Wherever a method is named below, the value is a machine-learned estimate of what it would give, not a calculation or measurement. Some random noise has been added.

Based on ML-estimated r²SCAN, the relaxed work of adhesion for quartz-structured silica(0001) covered first with O at a coverage of 0.20 ML and then with rhodium(001) (remark: not checked against measurements) is estimated at 0.17 J m-2.
The binding energy (positive if they attract) (between neutral defects) for the (V_O–Pd_Mg) defect complex in MgO (Fm-3m, No. 225), according to ML-estimated HSE, is 3.6 eV.
Our ML-estimated r²SCAN estimate of the relaxed adhesion energy (work per area to split the interface, minimized over which surface keeps the impurity) for ceria(111) covered first with 1.1e15 C atoms per square centimetre and then with iridium(111) (remark: not checked against measurements) is 1.1 J m-2.
Within ML-estimated r²SCAN, the interface segregation energy (lowest-energy interface site minus semiconductor bulk site) for one Ni atom in an interstitial position located at the germanium(111)/Hf₅Si₃ (Mn5Si3 type) boundary (remark: an idealized interface) comes to -1.7 eV.
